# Neural-network predictions

compound	space group	theory	universal anisotropy index
EuH₁₃Mn₇N₂O₁₂	P-1	ML-r²SCAN+rVV10	0.6